Estimates, from a fitted model

For each compound: ML-estimated atomic volume [Å³]; ML-estimated rigidity modulus [GPa]; ML-estimated thermal conductivity [W/m·K]
Nb4Te9Br4O | 28.6 15.4 1.04
Sc2SiCo5B2 | 11.22 112 11.2
Cd3AgN | 17.94 34.1 5.4
HgNd2S4 | 24.9 24.3 1.21
BaCa2Bi2 | 39.2 17.9 2.23
Sr11NdSn6AsO27 | 14.46 59 1.86
Lu3InCl | 25.2 32.7 8.4
Bi4Pd(CuO3)4 | 13.18 33.9 1.81
AlAg3F6 | 13.07 18.6 1.02
Ca2Cu2SeCl2O6 | 15.60 23.9 2.07
Zn7.5Er2P2Br6 | 24.3 19.1 1.00
CaCoSb | 22.0 35.6 2.94
Nb4PbO11 | 12.81 49.5 1.68
BaSeF | 24.5 21.2 1.52
Yb0.3Sm0.7Ni4P2 | 13.25 74 8.3
NdTi2GaO7 | 11.61 70 1.82